Estimates for ideal, clean interfaces

When P4/mmm Sr2Nb5O9(001) on I41/amd BaCu2O2(001) is calculated with estimated r2SCAN+rVV10 (remark: this method failed a lab check: work of separation), the W_sep is 1.96 J m⁻².

When Im-3m vanadium(100) with a P6₃/mmc trititanium aluminide (10-10) overlayer is calculated with estimated r2SCAN+rVV10, the W_sep is 4.23 J m⁻².

When Pnma trinickel boride (010) with a Pnnm Pd₂B(101) overlayer is calculated with estimated r2SCAN+rVV10, the W_sep is 4.29 J m⁻².

When I-42d silver indium sulfide (101) with a Fm-3m strontium fluoride (111) overlayer is calculated with estimated r2SCAN+rVV10, the W_sep is 0.41 J m⁻².

We ran estimated r2SCAN+rVV10 on Pm-3m LaB6(111) on Pm-3m YPt3(111) and found that its W_sep is 3.92 J m⁻².

We ran estimated r2SCAN+rVV10 on I4₁/amd hafnium silicate (100) with a Pnma barium hydride (001) overlayer and found that its W_sep is 0.84 J m⁻².

We ran estimated r2SCAN+rVV10 on Fm-3m cesium hexachlorostannate (100) with a P4₂/nmc hafnium oxide (001) overlayer and found that its W_sep is 0.27 J m⁻².

We ran estimated r2SCAN+rVV10 on Pm-3m nickel monoaluminide (110) with an Im-3m sodium(100) overlayer and found that its W_sep is 1.23 J m⁻².

We ran estimated r2SCAN+rVV10 on Fm-3m ZrN(100) on Fm-3m LaMg3(111) and found that its W_sep is 1.63 J m⁻².

When Cmcm BaPd(010) on P4/mmm NbIr(110) is calculated with estimated r2SCAN+rVV10, the W_sep is 1.91 J m⁻².

When P4/mbm Nb3B2(111) on C2/m HgCdO2(11-1) is calculated with estimated r2SCAN+rVV10 (remark: this method failed a lab check: work of separation), the W_sep is 3.86 J m⁻².

When B-terminated aluminium diboride-type aluminum diboride (0001) with an Al₃Sc(111) overlayer is calculated with estimated r2SCAN+rVV10 (remark: this method has passed no lab check, and failed one on pairs that react), the W_sep is 3 J m⁻².

We ran estimated r2SCAN+rVV10 on P-1 calcium pyrovanadate (001) with a Fm-3m gold(110) overlayer (remark: this method failed a lab check: work of separation) and found that its W_sep is 0.72 J m⁻².

When R-3m PdCoO₂(0001) with a P-6m2 niobium nitride (10-12) overlayer is calculated with estimated r2SCAN+rVV10, the W_sep is 4.77 J m⁻².

When Fd-3m TiW(100) [bcc (100)] with a P6₃/mmc beryllium(10-10) overlayer is calculated with estimated r2SCAN+rVV10, the W_sep is 4.01 J m⁻².

We ran estimated r2SCAN+rVV10 on Fm-3m diiridium phosphide (100) with a Fm-3m iridium(111) overlayer and found that its W_sep is 5.26 J m⁻².

When I4/mmm dysprosium oxytelluride (101) with a Pmmn copper monotelluride (001) overlayer is calculated with estimated r2SCAN+rVV10 (remark: this method failed a lab check: work of separation), the W_sep is 0.39 J m⁻².

We ran estimated r2SCAN+rVV10 on R-3c tellurium trioxide (01-12) with a P6/mmm LaZn₅(11-21) overlayer (remark: this method failed a lab check: work of separation) and found that its W_sep is 4.39 J m⁻².

We ran estimated r2SCAN+rVV10 on P-3m1 Co2AlSi2(11-20) on Fm-3m YN(100) (remark: this method failed a lab check: work of separation) and found that its W_sep is 1.4 J m⁻².

When Pnnm iron diphosphide (010) with an I-42d copper indium sulfide (103) overlayer is calculated with estimated r2SCAN+rVV10, the W_sep is 1.21 J m⁻².

We ran estimated r2SCAN+rVV10 on Cmc2₁ Mg₂PN₃(100) with an I4/mmm NbPd₃(112) overlayer (remark: this method failed a lab check: work of separation) and found that its W_sep is 1.98 J m⁻².

We ran estimated r2SCAN+rVV10 on F-43m cadmium telluride (100) with a Fm-3m neodymium monotelluride (100) overlayer (remark: this method failed a lab check: work of separation) and found that its W_sep is 0.88 J m⁻².

When Fd-3m lanthanum hafnate (110) with a Pnma gadolinium orthogallate (100) overlayer is calculated with estimated r2SCAN+rVV10, the W_sep is 1.29 J m⁻².

We ran estimated r2SCAN+rVV10 on C2/c niobium pentoxide (111) with a P6₃/mmc vanadium aluminum carbide (0001) overlayer (remark: this method failed a lab check: work of separation) and found that its W_sep is 3.35 J m⁻².